Estimated by a model fitted to DFT

4H-SiC [P63mc], complex of a single Si interstitial and Na on the Si sublattice at nearest-neighbour separation by estimated HSE06 (remark: shallow levels aren't counted) -> depth of the +1/0 level below the CBM 2.13 eV
ZrSiO4 [I41/amd], Sr-on-Si substitution adjacent to one H atom in an interstitial position by estimated HSE06 (remark: shallow levels aren't counted) -> energy of the +2/+1 transition below the conduction band bottom 5.78 eV
SiO2, Nb in interstitial configuration carrying total charge +2, α-quartz by ML-HSE06 -> diffusion barrier 0.84 eV
diamond cubic Si [Fd-3m], vacancy of Si next to interstitial K by estimated HSE06 -> binding energy with the Fermi level at mid-gap 1.08 eV
cubic ZnS, Ag occupying one Zn site immediately neighbouring one Mn atom in an interstitial position by ML-predicted HSE06 (remark: shallow levels aren't counted) -> +2/+1 thermodynamic level (from VBM) 0.54 eV
diamond-cubic Ge [Fd-3m], complex of the Na_i defect and the Sb-on-Ge substitution at nearest-neighbour separation by ML-predicted HSE06 -> binding energy (positive if they attract) (Fermi level at the conduction band's bottom) -0.03 eV
monoclinic HfO2 [P21/c], nearest-neighbor pair of a Li_i interstitial and Si on the O site by surrogate HSE06 (remark: shallow levels aren't counted) -> +7/+5 charge-state transition energy above the VBM 1.77 eV
litharge-type SnO, Cl on O's site next to Si on Sn's site by ML-HSE06 -> binding energy when E_F lies at the valence band's top 0.14 eV
zinc-blende GaAs, Sn on Ga's site next to W on Ga's site by ML-estimated HSE06 -> energy lowering upon pairing, Sn_Ga(+1) + W_Ga(+2) → Sn_Ga–W_Ga(+3) -0.53 eV
wurtzite GaN, P substituting for Ga next to Mg on the Ga sublattice by estimated HSE06 -> E_B (neutral) 3.77 eV
HfZrO4 [Pc], complex of a Ge atom occupying a Zr site and Li on the Zr site, an ordered alloy by ML-HSE06 (remark: shallow levels aren't counted) -> CBM-referenced depth of ε(+1/0) 4.87 eV
BAs [F-43m], +2 state of mobile interstitial Mn, zinc-blende by ML-HSE06 -> energy barrier for diffusion (excluding formation) 1.93 eV
argutite (GeO2), complex of substitutional Ge on the O sublattice and a Na_i interstitial by ML-predicted HSE06 -> complex binding energy for total charge +1 0.36 eV
zinc-blende CdTe, Mn interstitial immediately neighbouring an empty Cd lattice site by ML-estimated HSE06 (remark: shallow levels aren't counted) -> +1/0 ionization level above the VBM 0.26 eV
cubic BN, S on N's site next to interstitial F by estimated HSE06 -> energy gain upon S_N(+1) + F_i(-1) → S_N–F_i(0) 1.1 eV
bixbyite Y2O3, interstitial Cl atom with charge -1 by ML-estimated r2SCAN -> migration barrier 1.58 eV
α-Al2O3, Ag occupying one Al site with one Sn atom in place of a host Al atom as its nearest neighbour by surrogate HSE06 (remark: shallow levels aren't counted) -> transition level above valence band (+1/0) 0.89 eV
tetragonal SrTiO3, complex of a single Sr vacancy and Li substituting for Ti at nearest-neighbour separation by surrogate HSE06 -> binding energy in the neutral charge state 0.73 eV
C [Fd-3m], migration of interstitial S, diamond-cubic, charge +2 by ML-estimated HSE06 -> activation energy for migration 2.67 eV
wurtzite BeO, complex of the H_i defect and the Ga_Be substitutional defect at nearest-neighbour separation by ML-HSE06 (remark: shallow levels aren't counted) -> energy of the -2/-4 transition above the valence band top 9.41 eV
monoclinic ZrO2 [P21/c], complex of a Cl atom occupying an O site and Zn on the Zr site by estimated HSE06 -> association energy for Cl_O(+3) + Zn_Zr(0) → Cl_O–Zn_Zr(+3) 1.94 eV
wurtzite AlN [P63mc], interstitial Na next to interstitial vanadium (V, which isn't a vacancy) by ML-estimated hybrid DFT (HSE06) (remark: shallow levels aren't counted) -> acceptor ionization energy (0/-) 5.58 eV
zinc-blende SiGe, first-neighbour pair formed by Sb at a site normally held by Si and one Ag atom in place of a host Ge atom, an ordered alloy by estimated HSE06 -> binding energy for E_F pinned at the conduction band's bottom 1.02 eV
beta-Si3N4, interstitial Cr atom and C substituting for Si side by side by surrogate HSE06 (remark: shallow levels aren't counted) -> CBM-referenced depth of ε(+1/0) 3.13 eV
rhombohedral LaAlO3, substitutional Cu on the La site in the first coordination shell of a single Ta atom replacing Al by ML-predicted HSE06 -> binding energy for Cu_La(-1) + Ta_Al(+2) → Cu_La–Ta_Al(+1) 0.79 eV
orthorhombic Si2N2O, F on N's site next to Zn on Si's site by surrogate HSE06 (remark: shallow levels aren't counted) -> transition level above valence band (+1/0) 1.09 eV
2H-WSe2 [P63/mmc], interstitial Fe next to interstitial vanadium (V, which isn't a vacancy) by ML-HSE06 hybrid DFT (remark: shallow levels aren't counted) -> (1+/0) CTL above the VBM 1.31 eV
crystalline InGaZnO4, with Ga and Zn ordered in rows, nearest-neighbor pair of a Be interstitial and substitutional Sn on the Zn sublattice by ML-predicted HSE06 (remark: shallow levels aren't counted) -> +4/+2 charge-state transition energy above the VBM 2.39 eV
zinc-blende InP, Cu in place of one In atom paired with a Ti atom occupying an In site by ML-estimated HSE06 (remark: shallow levels aren't counted) -> ε(0/-1) above the valence band maximum 0.24 eV
bixbyite In2O3, C on O's site next to Cu on In's site by ML-estimated HSE06 -> reaction energy gain for C_O(+4) + Cu_In(-2) → C_O–Cu_In(+2) 4.08 eV
TiSi2, vacancy-mediated Au_Ti (V_Ti partner), C54 by surrogate r2SCAN -> migration barrier 4.48 eV
wurtzite ZnO, extra N atom between lattice sites immediately neighbouring one Nb atom in place of a host Zn atom by ML-predicted HSE06 (remark: shallow levels aren't counted) -> E_C − ε(+2/+1) 0.79 eV